Estimates from a network trained on simulations for known or invented materials (not simulated directly)

Hg$_{0.125}$Zn$_{0.875}$Se$_{0.9375}$Te$_{0.0625}$/GaAs heterojunction grown on In$_{0.375}$Ga$_{0.625}$As(001)
functional: ML-HSE06 with spin–orbit coupling
remark: this method failed a lab check
valence band lineup (Hg$_{0.125}$Zn$_{0.875}$Se$_{0.9375}$Te$_{0.0625}$ measured from GaAs): -0.69 eV

Zr (zirconium) in P6$_3$/mmc, isolated W solute atom
functional: ML-DFT (r2SCAN)
solution energy relative to the elemental solute: 1.41 eV

CsIn$_3$O$_5$ in Pnma
functional: ML-DFT (r2SCAN)
remark: without LO-TO splitting
highest phonon wavenumber at q = 0 (without LO–TO splitting): 656 cm⁻¹

BeBr$_{28}$O$_{26}$Pb$_{14}$Se$_2$ in P$\bar{1}$
functional: ML-hybrid DFT (HSE06)
predicted E$_{gap}$: 3.11 eV

HgMg$_2$Se$_5$Zn$_2$ in I$\bar{4}$m2, neutral selenium vacancy, selenium chemical potential at its upper limit
functional: ML-hybrid DFT (HSE06)
defect formation energy: 2.11 eV

tetragonal MgH$_2$(110) grown on zircon-type YVO$_4$(100)
functional: ML-r2SCAN+rVV10
remark: this method failed a lab check
interfacial work of separation: 1.03 J m⁻²

CdSe in P42/mnm, (100) surface
functional: ML-DFT (r2SCAN)
surface energy γ: 0.27 J m⁻²

amorphous In$_{31}$S$_{36}$Se$_{33}$
functional: ML-r2SCAN+rVV10
remark: a learned potential made the glass
mass density (ρ): 4.64 g cm⁻³

Dy$_3$Ru$_4$Si$_{12}$ in Cmce
functional: ML-DFT (r2SCAN)
remark: 4f levels left out
predicted E$_{gap}$: 0.00 eV

Al2TiS5 in Cmcm, F on S's site
functional: ML-hybrid DFT (HSE06)
remark: further charges may be stable
trap level E$_t$ − E$_v$ (+1/0): 1.18 eV

C$_{22}$H$_{30}$GaO$_{10}$ in P$\bar{1}$
functional: ML-hybrid DFT (HSE06)
predicted E$_{gap}$: 3.90 eV

La$_3$Mg$_7$Sr$_2$ in R$\bar{3}$m
functional: ML-DFT (r2SCAN)
bulk modulus B: 29.1 GPa